Estimates, from a fitted model

For each compound: ML-estimated highest phonon frequency [cm⁻¹]; ML-estimated shear modulus [gigapascals]; ML-estimated Debye temperature [K]; ML-estimated volume per atom [Å³]
CrMnCa₂O₆ (P2₁/c, monoclinic) | 750, 83, 583, 10.73
WBi₃K₃S₈ | 390, 14.7, 181, 27.3
H₂Se | 3100, 4.39, 166, 17.22
CdRb₄P₂ | 340, 7.2, 153, 39.9
Al₂Mg₃Ge₃O₁₂ | 910, 85, 665, 9.87
HfNO₃ | 1300, 40.5, 342, 12.25
YHWO₅ (P2₁/c, monoclinic) | 1900, 47.0, 388, 11.69
Mg₂SrAs₂ | 270, 38.0, 346, 25.0